Output of a DFT surrogate for materials that may not exist (not first-principles results).

When P63/mmc BN(0001) on I-42m Cu2CdSiTe4(001) is calculated with ML-r²SCAN+rVV10 with HSE06 band edges, the valence-band offset (BN minus Cu2CdSiTe4) is -2.3 eV.
We ran ML-r²SCAN+rVV10 with HSE06 band edges on a film of BiCuS2(001) on Nb2O5(001), lattice match 2 and found that its valence-band offset (BiCuS2 minus Nb2O5) is 2.8 eV.
When a film of GeF2(100) on tetragonal ZrO2(100) is calculated with ML-r²SCAN+rVV10 with HSE06 band edges, the valence-band offset (GeF2 minus ZrO2) is 1.4 eV.
When a film of cubic GaN(110) on monoclinic BiVO4(110) is calculated with ML-r²SCAN+rVV10 with HSE06 band edges, the valence-band offset (GaN minus BiVO4) is 0.7 eV.
We ran ML-r²SCAN+rVV10 with HSE06 band edges on a film of BaSiO3(001) on Ag2GeO3(001) and found that its valence-band offset (BaSiO3 minus Ag2GeO3) is -1.5 eV.
We ran ML-r²SCAN+rVV10 with HSE06 band edges on a film of Bi2O2S(021) on GaSb(110) and found that its valence-band offset (Bi2O2S minus GaSb) is -1.7 eV.
When a film of NiF2(100) on SnS2(0001) is calculated with ML-r²SCAN+rVV10 with HSE06 band edges, the valence-band offset (NiF2 minus SnS2) is -2.0 eV.
We ran ML-r²SCAN+rVV10 with HSE06 band edges on a film of LuNbO4(010) on SrGd2O4(100), lattice match 2 (remark: 4f levels left out) and found that its valence-band offset (LuNbO4 minus SrGd2O4) is -1.7 eV.
When F-43m ZnS(110) on F-43m ScSb(110) is calculated with ML-r²SCAN+rVV10 with HSE06 band edges, the valence-band offset (ZnS minus ScSb) is -1.5 eV.
When Pnma YCuS2(001) on Fd-3m Si(100), fit 2 is calculated with ML-r²SCAN+rVV10 with HSE06 band edges, the valence-band offset (YCuS2 minus Si) is -1.2 eV.
We ran ML-r²SCAN+rVV10 with HSE06 band edges on a film of CdZnTe2(100) [zincblende (110)] on GdAlO3(001) (remark: 4f levels left out) and found that its valence-band offset (CdZnTe2 minus GdAlO3) is 2.8 eV.
We ran ML-r²SCAN+rVV10 with HSE06 band edges on a film of KPrO2(10-14) on Bi2Sn2O7(110) (remark: 4f levels left out) and found that its valence-band offset (KPrO2 minus Bi2Sn2O7) is 0.4 eV.
We ran ML-r²SCAN+rVV10 with HSE06 band edges on F-43m BN(110) on I222 Ag2BaSnS4(010), fit 2 and found that its valence-band offset (BN minus Ag2BaSnS4) is -2.3 eV.
When a film of ZnIn2Se4(100) on LiO(10-12) is calculated with ML-r²SCAN+rVV10 with HSE06 band edges, the valence-band offset (ZnIn2Se4 minus LiO) is 0.8 eV.
When Imma Zn2SnO4(101) [spinel (111)] on F-43m SiC(110) is calculated with ML-r²SCAN+rVV10 with HSE06 band edges, the valence-band offset (Zn2SnO4 minus SiC) is -1.6 eV.
We ran ML-r²SCAN+rVV10 with HSE06 band edges on a film of Cu2ZnGeTe4(001) on PtGeSe(010) and found that its valence-band offset (Cu2ZnGeTe4 minus PtGeSe) is 0.3 eV.
We ran ML-r²SCAN+rVV10 with HSE06 band edges on a film of PbS(100) on LiTaO3(11-20) and found that its valence-band offset (PbS minus LiTaO3) is 3.5 eV.
We ran ML-r²SCAN+rVV10 with HSE06 band edges on a film of cubic CdSe(110) on Cu2ZnSiTe4(001) and found that its valence-band offset (CdSe minus Cu2ZnSiTe4) is -1.2 eV.
When a film of Cu2HgGeS4(110) on GaAs(110) is calculated with ML-r²SCAN+rVV10 with HSE06 band edges, the valence-band offset (Cu2HgGeS4 minus GaAs) is -0.5 eV.
When a film of RbSmS2(10-11) on Nb2O5(001), lattice match 2 is calculated with ML-r²SCAN+rVV10 with HSE06 band edges (remark: 4f levels left out), the valence-band offset (RbSmS2 minus Nb2O5) is 2.7 eV.
When a film of LaScO3(111) on CuInTe2(001) is calculated with ML-r²SCAN+rVV10 with HSE06 band edges, the valence-band offset (LaScO3 minus CuInTe2) is -2.6 eV.
When a film of MgH2(110) on CaMg2As2(10-11) is calculated with ML-r²SCAN+rVV10 with HSE06 band edges, the valence-band offset (MgH2 minus CaMg2As2) is -2.9 eV.
We ran ML-r²SCAN+rVV10 with HSE06 band edges on a film of Sr3SiO5(100) on tetragonal PbTiO3(100) and found that its valence-band offset (Sr3SiO5 minus PbTiO3) is -0.2 eV.
When F-43m AlP(100) on I-42d CuGaSe2(110) is calculated with ML-r²SCAN+rVV10 with HSE06 band edges, the valence-band offset (AlP minus CuGaSe2) is -0.7 eV.
When a film of RbCaF3(100) on Si(100), lattice match 4 is calculated with ML-r²SCAN+rVV10 with HSE06 band edges, the valence-band offset (RbCaF3 minus Si) is -5.5 eV.
When a film of CaTe(100) on Cu2O(110) is calculated with ML-r²SCAN+rVV10 with HSE06 band edges, the valence-band offset (CaTe minus Cu2O) is 0.4 eV.
We ran ML-r²SCAN+rVV10 with HSE06 band edges on a film of BaGeF6(10-10) on OsAs2(001) and found that its valence-band offset (BaGeF6 minus OsAs2) is -6.0 eV.
We ran ML-r²SCAN+rVV10 with HSE06 band edges on a film of ZnO(10-10) on InSe(0001) (P63/mmc) and found that its valence-band offset (ZnO minus InSe) is -0.8 eV.
We ran ML-r²SCAN+rVV10 with HSE06 band edges on a film of Ge2As2Te5(0001) on Sc2Se3(001) and found that its valence-band offset (Ge2As2Te5 minus Sc2Se3) is 0.2 eV.
When a film of CaCd2As2(0001) on NaHoS2(10-14) is calculated with ML-r²SCAN+rVV10 with HSE06 band edges (remark: 4f levels left out), the valence-band offset (CaCd2As2 minus NaHoS2) is 2.0 eV.
When a film of AlGaN2(010) [wurtzite (10-10)] on Cu2CdSiTe4(001) is calculated with ML-r²SCAN+rVV10 with HSE06 band edges, the valence-band offset (AlGaN2 minus Cu2CdSiTe4) is -1.7 eV.
We ran ML-r²SCAN+rVV10 with HSE06 band edges on a film of BaSiF6(10-10) on ZnSe(100) and found that its valence-band offset (BaSiF6 minus ZnSe) is -5.4 eV.